At the ML model of a dielectric-dependent hybrid + spin-orbit coupling level, β-Al0.5Ga1.5O3/β-Al1.25In0.5Ga0.25O3 on β-AlGaO3(010) (remark: this method failed a lab check) shows a ΔEc (second layer relative to the first layer) of -0.2 eV.

At the ML model of a dielectric-dependent hybrid + spin-orbit coupling level, the La0.5Bi0.5Al0.5Sc0.5O3/KTaxNb1−xO3 (x = 0.75) heterojunction on a (001) KTa0.75Nb0.25O3 substrate (remark: this method failed a lab check) shows a ΔEc (second layer relative to the first layer) of -1.1 eV.

At the ML model of a dielectric-dependent hybrid + spin-orbit coupling level, K0.5Na0.5TaO3/KTaO3 on BiIn0.75Lu0.25O3(001) (remark: this method failed a lab check) shows a ΔEc (second layer relative to the first layer) of -0.1 eV.

According to an ML model of a dielectric-dependent hybrid + spin-orbit coupling, BaHf0.5Ti0.5O3/SrZrO3 on NaTaO3(001) (remark: this method failed a lab check) has a ΔEc (second layer relative to the first layer) of 1.2 eV.